Surrogate-model predictions

film of TaN(11-20) [P-6m2] on PdGe(101) [Pnma] | surrogate r²SCAN+rVV10 | separation work 2.8 J/m2
P63/mmc RhTe(10-10) on Pnma GdScO3(001) | surrogate r²SCAN+rVV10 (remark: this method failed a lab check: work of separation) | separation work 0.87 J/m2